Surrogate-model predictions

AlN(11−20) covered by CuAu(101) was studied in ML-predicted r2SCAN+rVV10 (remark: this method failed its lab check), where its work of separation equals 1.75 J m⁻².
a BaNbO3(111) [Pm-3m]/Ti2AlN(0001) [P63/mmc] stack was studied in ML-predicted r2SCAN+rVV10, where its work of separation equals 2.52 J m⁻².
a ZrTe(10-10) [P-6m2]/PdAs2(100) [Pa-3] stack was studied in ML-predicted r2SCAN+rVV10, where its work of separation equals 0.74 J m⁻².
Fm-3m Au(100) on R-3 Ba2BiSbO6(11-20) was studied in ML-predicted r2SCAN+rVV10 (remark: this method failed a lab check: work of separation), where its work of separation equals 0.82 J m⁻².
Within ML-predicted r2SCAN+rVV10, a Zr2Si(001) [I4/mcm]/CaBr2(010) [Pnnm] stack (remark: this method failed a lab check: work of separation) is found to have a work of separation of 0.76 J m⁻².
Within ML-predicted r2SCAN+rVV10, a PbTiO3(100) [Pm-3m]/MgAl2O4(100) [Fd-3m] stack is found to have a work of separation of 2.24 J m⁻².
Within ML-predicted r2SCAN+rVV10, a TiSi2(010) [Fddd]/MgPdF6(0001) [R-3] stack (remark: this method failed a lab check: work of separation) is found to have a work of separation of 4.07 J m⁻².
a BaSnO3(100) [Pm-3m]/PbS(110) [Fm-3m] stack was studied in ML-predicted r2SCAN+rVV10, where its work of separation equals 1.12 J m⁻².
Within ML-predicted r2SCAN+rVV10, CoAl(110) on HfO2(110) (polar orthorhombic hafnia structure) (remark: this method failed a lab check: a work of adhesion's change between two substrates) is found to have a work of separation of 1.84 J m⁻².
Within ML-predicted r2SCAN+rVV10, a TaSi2(0001) [P6422]/K2SiF6(111) [Fm-3m] stack (remark: this method failed a lab check: work of separation) is found to have a work of separation of 0.36 J m⁻².
Im-3m Fe(100) on Fm-3m TaN(100) was studied in ML-predicted r2SCAN+rVV10, where its work of separation equals 3.03 J m⁻².
Pmmn CuTe(001) on P4/mmm TiAlN2(001) [rock salt (100)] was studied in ML-predicted r2SCAN+rVV10, where its work of separation equals 1.17 J m⁻².
Within ML-predicted r2SCAN+rVV10, a Bi2Ir2O7(100) [Fd-3m]/RuIn3(001) [P42/mnm] stack (remark: this method failed a lab check: work of separation) is found to have a work of separation of 3.03 J m⁻².
Within ML-predicted r2SCAN+rVV10, a MoO2(100) [P42/mnm]/ZrC(100) [Fm-3m] stack is found to have a work of separation of 1.25 J m⁻².
Pm-3m Ti3InN(100) on C2/m CuAl(001) was studied in ML-predicted r2SCAN+rVV10, where its work of separation equals 2.94 J m⁻².
Within ML-predicted r2SCAN+rVV10, Sr-terminated SrZrO3(101) covered by Co(0001) (remark: this method failed a lab check: a work of adhesion's change between two substrates) is found to have a work of separation of 1.38 J m⁻².
Within ML-predicted r2SCAN+rVV10, Cmcm TaB(010) on P4/nmm NdOCl(001) (remark: this method failed a lab check: work of separation) is found to have a work of separation of 1 J m⁻².
a W(100) [Im-3m]/SrHfO3(101) [Pnma] stack was studied in ML-predicted r2SCAN+rVV10 (remark: this method failed a lab check: work of separation), where its work of separation equals 2.15 J m⁻².
B-terminated NbB2(0001) covered by Sb(0001) was studied in ML-predicted r2SCAN+rVV10 (remark: this method has passed no lab check, and failed one on pairs that react), where its work of separation equals 0.91 J m⁻².
a Sm(0001) [P63/mmc]/Ta3AlC2(0001) [P63/mmc] stack was studied in ML-predicted r2SCAN+rVV10, where its work of separation equals 3.55 J m⁻².
Within ML-predicted r2SCAN+rVV10, a LaRh2(111) [Fd-3m]/V5Si3(101) [I4/mcm] stack is found to have a work of separation of 3.51 J m⁻².
a Ta2N(11-2-1) [P-31m]/CdS(110) [F-43m] stack was studied in ML-predicted r2SCAN+rVV10 (remark: this method failed a lab check: work of separation), where its work of separation equals 2.04 J m⁻².
Within ML-predicted r2SCAN+rVV10, a Zr5Ge3(10-10) [P63/mcm]/Co2MnGa(110) [Fm-3m] stack is found to have a work of separation of 3.82 J m⁻².
Im-3m Li(110) on Cmcm Fe3Al2Si4(021) was studied in ML-predicted r2SCAN+rVV10, where its work of separation equals 2.27 J m⁻².